According to ML-r²SCAN+rVV10, Pm-3m SrZrO3 (110) on a Fm-3m Li2S (110) substrate has a shortest nearest-neighbour distance across the interface of 1.87 Å.
At the ML-r²SCAN+rVV10 level, P63/mmc Ti2AlN (0001) on an I41/amd Mo2N (100) substrate, coincidence cell 2 shows a shortest nearest-neighbour distance across the interface of 2.10 Å.
According to ML-r²SCAN+rVV10, R32 Ni3S2 (10-11) on an Ia-3 In2O3 (100) substrate has a shortest nearest-neighbour distance across the interface of 1.81 Å.
According to ML-r²SCAN+rVV10, Fm-3m LuS (100) on a Fm-3m HfN (100) substrate has a shortest nearest-neighbour distance across the interface of 2.45 Å.